Machine-learning estimates for materials that may not exist (not simulated directly).

ML-DFT (PBEsol) run on Mo3Ge2 (P4/mbm), (210) slab finished: workfunction = 4.58 eV
ML-r2SCAN+rVV10 run on Hf20.9Y8.7Zr5.2O65.2 glass (remark: a learned potential made the glass) finished: ΔE_form = -3.77 eV atom⁻¹